Rough figures, taken from calculations and perturbed at random

According to approximate HSE06, aluminum on the gallium site paired with substitutional magnesium on the zinc sublattice in crystalline InGaZnO4, with Ga and Zn ordered in rows has a binding energy (positive if they attract) (between neutral defects) of 0.02 eV.
At the approximate HSE06 level, a nearest-neighbor pair of an oxygen atom at an interstitial site and silicon at a carbon site in 4H-SiC shows a binding energy of the complex formed via Si_C(+1) + O_i(+1) → Si_C–O_i(+2) of 2.5 eV.
According to approximate HSE06, C substituting for Si paired with the O_i defect at nearest-neighbour distance in beta-Si3N4 (remark: some electrons of C_Si–O_i(-6) may be the host's own; C_Si–O_i(-6) may not be converged; C_Si–O_i can rearrange into a lower defect; C_Si(-4) can rearrange into a lower defect; some electrons of C_Si(-4) may be the host's own; C_Si(-4) may not be converged; the host may rearrange around O_i(-2)) has an energy gain upon C_Si(-4) + O_i(-2) → C_Si–O_i(-6) of -1.43 eV.
According to approximate HSE06, In in place of one Ga atom next to a Si atom occupying a Ga site in alpha-GaN has an equilibrium binding energy at the conduction band's bottom of 0.08 eV.